Predictions of a model fitted to DFT for known or invented materials

- KSb₀.₅Nb₀.₅O₃/SrGe₀.₅Zr₀.₅O₃ on LaScO₃(001): an ML model of a dielectric-dependent hybrid + SOC (remark: this method failed a lab check) band offset VBM(first layer) − VBM(second layer) 0.1 eV
- SrBi2NiSe5 (space group Cmcm): ML-r²SCAN me* 1.0 m_e
- Al0.125Ga0.875N/In0.375Ga0.625N on GaN(0001): ML-HSE06 + SOC (remark: this method failed a lab check) band offset CBM(second layer) − CBM(first layer) -1.1 eV
- In5Ag4Zr10N20 (space group Cm): ML-r²SCAN estimated band gap 0.0 eV
- non-crystalline H₃₃N₂₈Ni₃₉ (2.160 g/cc): ML-r2SCAN+rVV10 (remark: a learned potential made the glass) Young's modulus 109 GPa
- KNb₀.₂₅Ta₀.₇₅O₃/Y₀.₅La₀.₅ScO₃ on LSAT(001): an ML model of a dielectric-dependent hybrid + SOC (remark: this method failed a lab check) band offset CBM(second layer) − CBM(first layer) 3.0 eV
- Fe(110) on HfO2(210) (polar orthorhombic hafnia structure): ML-r2SCAN+rVV10 (remark: this method failed a lab check) work of separation 1.7 J m⁻²
- AgCl(100) (Fm-3m)/CaMgC₂O₆(10-11) (R-3): ML-r2SCAN+rVV10 (remark: this method failed a lab check) work of separation 0.5 J m⁻²